Approximate values: calculated results with some random noise added.

Going by approximate r2SCAN+rVV10 with HSE06 band edges, the valence-band offset (Ag2BaGeS4 minus Te) for tetragonal Ag2BaGeS4(110) on trigonal Te(10-10) should be about 0.1 eV.
The approximate r2SCAN+rVV10 with HSE06 band edges prediction for the valence-band offset (SiS2 minus AgAuF4) of orthorhombic SiS2(010) on tetragonal AgAuF4(100) is about 0.59 eV.
For reference, the approximate r2SCAN+rVV10 with HSE06 band edges valence-band offset (LiI minus ScAuSn) for rock-salt LiI(100) on cubic ScAuSn(100) is -2.7 eV.
This section concerns rhombohedral SnSb2Te4(0001) on rhombohedral GeSb2Te4(0001), whose valence-band offset (SnSb2Te4 minus GeSb2Te4) in approximate r2SCAN+rVV10 with HSE06 band edges is -0.06 eV.
Density functional theory with approximate r2SCAN+rVV10 with HSE06 band edges puts the valence-band offset (GeTe minus InGaAs2) for R3m GeTe(11-20) on P-4m2 InGaAs2(100) [zincblende (110)] at about 0.78 eV.
In the approximate r2SCAN+rVV10 with HSE06 band edges description of I41/a ZrGeO4(001) on R-3 NiTiO3(10-11), the valence-band offset (ZrGeO4 minus NiTiO3) is about -1.38 eV.
The entry for tetragonal Bi2O2Se(101) on δ-ZnCl2(010) records the approximate r2SCAN+rVV10 with HSE06 band edges valence-band offset (Bi2O2Se minus ZnCl2) as 2.08 eV.
Checked the approximate r2SCAN+rVV10 with HSE06 band edges valence-band offset (Na2Se minus Ag2O) for cubic Na2Se(110) on cubic Ag2O(110) and got about -0.63 eV.
In the approximate r2SCAN+rVV10 with HSE06 band edges description of tetragonal GeO2(100) on trigonal SrZn2As2(0001), the valence-band offset (GeO2 minus SrZn2As2) is -4.00 eV.
If approximate r2SCAN+rVV10 with HSE06 band edges is used for Pmc21 AlInN2(010) [wurtzite (10-10)] on R-3 NaBiO3(0001), the resulting valence-band offset (AlInN2 minus NaBiO3) is 1.1 eV.
Applied to PuBr3-type DyCl3(021) on pyrochlore La2Zr2O7(110) (remark: 4f levels left out), approximate r2SCAN+rVV10 with HSE06 band edges gives the valence-band offset (DyCl3 minus La2Zr2O7) as about 0.45 eV.
For P-3m1 Mg3Sb2(0001) on F-43m CdTe(111)B, we find the approximate r2SCAN+rVV10 with HSE06 band edges valence-band offset (Mg3Sb2 minus CdTe) to be 0.70 eV.
